Approximate values: calculated results with some random noise added.

[approximate HSE06 with spin–orbit coupling] The conduction-band edge of the second layer above that of the first layer for the In0.5Ga0.5As0.875P0.125–In0.375Ga0.625P0.9375Sb0.0625 heterointerface, strained to GaAs (001) is 0.43 eV.
Estimated conduction-band edge of the second layer above that of the first layer for Ge/Si0.53125Ge0.46875 on Si(001) (approximate HSE06 with spin–orbit coupling): about -0.5 eV.
Going by approximate HSE06 with spin–orbit coupling, the conduction-band edge of the second layer above that of the first layer for the GaAs1−xPx (x = 0.3125)–AlAs1−xPx (x = 0.9375) heterointerface, strained to GaAs (001) should be -0.4 eV.
The approximate dielectric-dependent hybrid with spin–orbit coupling prediction for the conduction-band edge of the second layer above that of the first layer of the SrZrxSn1−xO3 (x = 0.25)–LaScO3 heterointerface, strained to SrZr0.25Sn0.75O3 (001) (remark: this method failed a lab check: barrier for electrons) is 1.29 eV.
Approximate HSE06 with spin–orbit coupling puts the conduction-band edge of the second layer above that of the first layer for AlAs/In0.1875Ga0.8125As on GaAs(001) at -0.21 eV.
Based on approximate dielectric-dependent hybrid with spin–orbit coupling, the conduction-band edge of the second layer above that of the first layer for the LaInO3–BaZrxTi1−xO3 (x = 0.25) heterointerface, strained to Ba0.5Pb0.5SnO3 (001) (remark: this method failed a lab check: barrier for electrons) is estimated at -1.5 eV.
When BiInO3/SrHfO3 on BiInO3(001) (remark: this method failed a lab check: barrier for electrons) is treated with approximate dielectric-dependent hybrid with spin–orbit coupling, the conduction-band edge of the second layer above that of the first layer is 1.9 eV.
For reference, the approximate HSE06 with spin–orbit coupling conduction-band edge of the second layer above that of the first layer for Hg0.1875Cd0.8125Se/MgS0.3125Te0.6875 on Hg0.1875Cd0.8125Se(001) is about 1.6 eV.
The conduction-band edge of the second layer above that of the first layer for the InxAl1−xAs (x = 0.5)–GaAs1−xSbx (x = 0.6875) heterointerface, strained to InP (001), according to approximate HSE06 with spin–orbit coupling, is about 0.18 eV.
For the InxGa1−xP (x = 0.5625)–AlxGa1−xAs (x = 0.5625) heterointerface, strained to AlP0.625Sb0.375 (001), the conduction-band edge of the second layer above that of the first layer at the approximate HSE06 with spin–orbit coupling level of theory is 0.25 eV.
The conduction-band edge of the second layer above that of the first layer that approximate HSE06 with spin–orbit coupling assigns to the In0.375Al0.625As0.375Sb0.625–AlxGa1−xSb (x = 0.6875) heterointerface, strained to GaSb (001) is about 0.28 eV.
The entry for the InAs1−xPx (x = 0.1875)–In0.625Al0.0625Ga0.3125As heterointerface, strained to InAs0.8125P0.1875 (001) records the approximate HSE06 with spin–orbit coupling conduction-band edge of the second layer above that of the first layer as about -0.07 eV.
For the InP–InxGa1−xAs (x = 0.4375) heterointerface, strained to InP (110), approximate HSE06 with spin–orbit coupling gives the conduction-band edge of the second layer above that of the first layer as about -0.2 eV.
